| Formula | Symmetry | Theory | CIELAB lightness |
|---|---|---|---|
| Hf4Ru12C3 | P4/mmm | ML-r2SCAN meta-GGA | 75.3 |
| Sr3In8Zn3 | Immm | ML-r2SCAN meta-GGA | 85.7 |
| LaMg4Sb8 | I4/mmm | ML-r2SCAN meta-GGA | 80.4 |
| Mg7In3Ag6Pd4 | I-4m2 | ML-r2SCAN meta-GGA | 84.9 |
| Sn2Co3CuP4 | P-4m2 | ML-r2SCAN meta-GGA | 74.2 |
| Pt4Si | P31m | ML-r2SCAN meta-GGA | 81.4 |
| TiMn2Al | P4mm | ML-r2SCAN meta-GGA | 78.0 |
| MoMnRhSi | F-43m | ML-r2SCAN meta-GGA | 79.1 |
| Pd4Au5Al | P4/mmm | ML-r2SCAN meta-GGA | 81.8 |
| GeYIrPd | F-43m | ML-r2SCAN meta-GGA | 72.3 |
| Ba5Zr2Zn7Pd | P2/m | ML-r2SCAN meta-GGA | 77.3 |
| La3Hf2Ta10Cu3As3 | P-1 | ML-r2SCAN meta-GGA | 77.1 |
| Sc2InAl2 | Pccm | ML-r2SCAN meta-GGA | 77.6 |
| S3Ga2Bi2 | C2/m | ML-r2SCAN+rVV10 | 64.3 |
| Ca6Hf3Al15Sb2As18 | C2/m | ML-r2SCAN meta-GGA | 66.4 |
| Pd5Ru | Cmmm | ML-r2SCAN meta-GGA | 88.9 |